Surrogate-model predictions

1. HfZrO4 (Pc), one Ga atom in place of a host O atom immediately neighbouring one Ta atom in place of a host Hf atom, an ordered alloy: surrogate HSE06 fixed-charge binding energy (q = -6) 0.28 eV
2. rock-salt MgO, +5 state of interstitial P atoms: ML-predicted r2SCAN migration barrier 3.44 eV
3. bixbyite In2O3, K on In's site next to Ni on In's site: ML-HSE06 binding energy (positive if they attract) (between neutral defects) 1.38 eV
4. quartz (SiO2) (P3221), N_O-P_O complex: ML-estimated HSE06 binding energy (positive if they attract) (N_O(0) + P_O(0) → N_O–P_O(0)) 2.39 eV
5. rutile SnO2 (P42/mnm), Cd on Sn's site next to interstitial H: surrogate HSE06 binding energy (positive if they attract) (Cd_Sn(-2) + H_i(+1) → Cd_Sn–H_i(-1)) 1.33 eV
6. cubic Y2O3, Zr occupying one Y site in the first coordination shell of the Mn_Y substitutional defect: surrogate HSE06 (remark: shallow levels aren't counted) energy of the +1/0 transition above the valence band top 2.23 eV
7. β-Ga2O3, C_Ga-Ca_Ga complex: ML-predicted HSE06 neutral binding energy 4.43 eV
8. α-Al2O3, nearest-neighbor pair of interstitial Mn and Sn at an Al site: estimated HSE06 binding energy (positive if they attract) (Fermi level at the conduction band's bottom) 0.59 eV
9. 4H-SiC, complex of magnesium in place of one silicon atom and substitutional scandium on the carbon sublattice: ML-predicted HSE06 (remark: shallow levels aren't counted) transition level above valence band (+3/+2) 0.04 eV
10. cubic BAs, nearest-neighbour configuration of the Y_B substitutional defect and one Cd atom in place of a host B atom: ML-estimated HSE06 pair binding energy for a Fermi level at the conduction band's bottom -0.02 eV
11. hexagonal La2O3, complex of Nb at a La site and substitutional Nb on the La sublattice: estimated HSE06 (remark: shallow levels aren't counted) +1/0 level, VBM-referenced 3.9 eV
12. zinc-blende CdTe (F-43m), P_Te substitution beside nitrogen on the tellurium site: surrogate HSE06 binding energy for E_F pinned at mid-gap -0.18 eV
13. NiSi2 (Fm-3m), Sr hopping via vacancies, fluorite-type, on Si's site, paired with a vacancy of Si: ML-r2SCAN energy barrier for diffusion (excluding formation) 2.08 eV
14. 2H-WS2, complex of a vacant S site and a Ni_i interstitial: ML-estimated HSE06 (remark: shallow levels aren't counted) transition level for +1/0 relative to the VBM 0.25 eV
15. hafnon, HfSiO4, Fe interstitial with substitutional Ta on the Hf site as its nearest neighbour: surrogate HSE06 E_B (neutral) 0.79 eV
16. zinc-blende GaAs, Se on As's site next to interstitial Mn: estimated HSE06 (remark: shallow levels aren't counted) transition level for +2/+1 relative to the VBM 0.51 eV
17. 3C-GaP, Cl_i interstitial paired with a Co_i interstitial: estimated HSE06 complex binding energy with E_F at mid-gap 0.82 eV
18. zinc-blende ZnSe (F-43m), C_Se-Hf_Zn complex: estimated HSE06 (remark: shallow levels aren't counted) ε(+1/0) above the valence band maximum 0.29 eV
19. fluorite CaF2, Mg_Ca substitutional defect paired with C at a site normally held by Ca at nearest-neighbour distance: surrogate HSE06 (remark: shallow levels aren't counted) transition level above valence band (0/-2) 6.74 eV
20. diamond cubic Si (Fd-3m), Bi_Si-Li_i complex: estimated HSE06 (remark: shallow levels aren't counted) +1/0 charge-state transition energy above the VBM 0.94 eV
21. cubic diamond (C), interstitial C with Si occupying one C site as its nearest neighbour: ML-predicted HSE06 binding energy (positive if they attract) (Si_C(0) + C_i(0) → Si_C–C_i(0)) 1.21 eV
22. ZrO2 (P21/c), Nb(i), q = +5, monoclinic: ML-estimated r2SCAN rate-limiting migration barrier 2.18 eV
23. In1 P1, phosphorus monovacancy next to vanadium in an interstitial position: ML-predicted HSE association energy (V_P× + vanadium_i• ⇌ (V_P–vanadium_i)•, positive means attraction) 1.64 eV
24. α-GaN, Si_N-Ti_Ga pair: surrogate HSE06 (remark: shallow levels aren't counted) +1/0 charge-state transition energy above the VBM 0.95 eV